# Values estimated by a neural network (not simulated directly)

trigonal At2Sc in P-3m1 was studied in ML-r²SCAN+rVV10 (remark: without LO-TO splitting), where its top optical phonon equals 214 cm-1.

Within ML-r²SCAN with HSE06 band edges, Al on Mg's site in CaMg2P2 in P-3m1 (remark: further charges may be stable) is found to have a transition level above valence band (+1/0) of 2.1 eV.

Within ML-DFT-r2SCAN, amorphous Ti91W7O2 at 2.220 g/cm³ (remark: a learned potential made the glass) is found to have a static dielectric constant of 16.

Within ML-DD-RSH-CAM, a H interstitial defect in monoclinic O9V2Zn4 in P21 (remark: further charges may be stable) is found to have a transition level above valence band (+1/0) of 2.9 eV.

the Ti-ended 312 MAX-type Ti3AlC2(0001)–Li(110) interface was studied in ML-r²SCAN+rVV10 (remark: this method failed a lab check), where its work of separation equals 2.1 J/m².

K9Na3Lu20Cu8S40 in Iba2 was studied in ML-r²SCAN, averaged at 300 K, over all directions, where its mean hole mass equals 1.2 mₑ.

Within ML-DFT-r2SCAN, tetragonal AlAs6In2Ni27 in P42/mnm is found to have a plasma frequency of 2.3 eV.

Within ML-r²SCAN on a learned potential's paths, Ru vacancy hopping in cubic FeGeIrRu in F-43m (path: the easiest) is found to have a migration barrier of 2.5 eV.

the Al0.8125In0.1875As/ZnTe0.375Se0.625 heterojunction, coherently strained to (110)-oriented Ge was studied in ML-HSE06 with spin–orbit coupling (remark: this method failed a lab check), where its hole barrier from the first layer into the second equals 0.0 eV.

Within ML-DFT-r2SCAN, a neutral missing N atom in trigonal MnN5Ti3Y in P3m1 (N-rich) is found to have a defect formation energy of 1.7 eV.

Within ML-DFT-r2SCAN, monoclinic GeMgS3 in C2/m is found to have an electronic permittivity by r2SCAN of 5.1.

Ba4SrZr5O15 in P4/m was studied in ML-DFT-r2SCAN, where its hole mass equals 2.6 m_e.

Within ML-r²SCAN+rVV10 with HSE06 band edges, I41/a BaMoO4(001) on P63/mmc MoO2(0001) is found to have a valence offset (film less substrate) of -1.8 eV.

zircon-type HfSiO4(101) deposited on emplectite BiCuS2(001) was studied in ML-r²SCAN+rVV10 (remark: this method failed a lab check), where its work of separation equals 0.7 J/m².

the Ga0.625In0.375As/AlSb0.5625As0.4375 heterojunction, coherently strained to (001)-oriented GaAs was studied in ML-HSE06 with spin–orbit coupling (remark: this method failed a lab check), where its hole barrier from the first layer into the second equals -0.2 eV.

Within ML-DFT-HSE06, orthorhombic H2IRbSe in Pmma is found to have a predicted band gap of 4.6 eV.